Estimates, from a fitted model

# ML-estimated Poisson's ratio
NaCd$_{0.2}$Sn$_{1.8}$O$_{4}$: 0.31
Ca$_{1.98}$Li$_{0.02}$Ge$_{0.9}$Sn$_{0.1}$: 0.24
OK$_{8}$C$_{6}$N$_{4}$ (Fdd2, no. 43): 0.31
B$_{2}$W$_{3}$O: 0.27
Hf$_{3}$GeC$_{2}$: 0.22
Ti$_{0.96}$Cl$_{0.04}$: 0.31
Cr3ZnB2: 0.20
TaGa$_{2}$: 0.26